Se0.8Sn0.14Ge0.06 glass | ML-r2SCAN with HSE06's shift (remark: a learned potential made the glass; this method failed a lab check) | predicted Tauc gap: 1.34 eV